Neural-network predictions for possibly hypothetical materials.

[ML-DFT (r2SCAN)] V3Ni2Te4PdSe2 (space group P4/mmm, #123): interband ε2 (1.5 eV) = 15.2
[ML-DFT (r2SCAN)] LaAc2S4 (space group Cmcm, #63): interband ε2 (1.5 eV) = 1.93
[ML-DFT (r2SCAN)] Li8Ac2Mg3Nb3InTe (space group I-4, #82): interband ε2 (1.5 eV) = 24.2
[ML-DFT (r2SCAN)] YRhGeAs (space group P4/nmm, #129): interband ε2 (1.5 eV) = 14.0
[ML-DFT (r2SCAN)] Sc6In2C (space group Fm-3m, #225): interband ε2 (1.5 eV) = 23.7
[ML-DFT (r2SCAN)] LaLi6Ge4 (space group P-6m2, #187): interband ε2 (1.5 eV) = 14.9
[ML-DFT (r2SCAN)] Rh8Ho3SeS4 (space group R-3m): interband ε2 (1.5 eV) = 24.2
[ML-DFT (r2SCAN)] Ti9Ge2N8 (space group P-3m1, #164): interband ε2 (1.5 eV) = 29.4
[ML-DFT (r2SCAN)] HfMo2 (space group Fd-3m, #227): interband ε2 (1.5 eV) = 42.7
[ML-DFT (r2SCAN)] Sr2Sm2Y3Pu2 (space group Cm): interband ε2 (1.5 eV) = 24.5
[ML-DFT (r2SCAN)] YNi4Ge2 (space group R-3m, #166): interband ε2 (1.5 eV) = 18.6
[ML-DFT (r2SCAN)] LiNi6In13 (space group I-4m2, #119): interband ε2 (1.5 eV) = 23.3